# Neural-network predictions for materials that may not exist (not first-principles results)

Formula  Space group  Case  Functional  Remark  Result
BaNbO2(AsO4)  P21/c  at 300 K  ML-DFT-r2SCAN  -  lattice thermal conductivity without isotope scattering 1.5 W/mK
CuInGeS4  I-4  Cu diffusing interstitially, ion charge: 2, path: the easiest  ML-HSE06 on a learned potential's paths  -  E_mig 0.4 eV
BiSb3O9  P2_1/m  Sn(Bi)  ML-r2SCAN with HSE06 band edges  further charges may be stable  acceptor level (-/0) above E_v 2.3 eV
Zr3TiO8  I-42m  -  ML-DFT-HSE06  -  predicted band gap 5.2 eV